Surrogate-model predictions for possibly hypothetical materials (not first-principles results)

* monoclinic Sc6Ti21C26 in P2_1/m: ML-DFT-r2SCAN enthalpy of formation -0.9 eV atom⁻¹
* cubic PrB6 (111) contact on tetragonal ScVO4 (110): ML-r2SCAN+rVV10 with HSE06 band edges (remark: this method failed a lab check; 4f levels left out) n-SBH 0.3 eV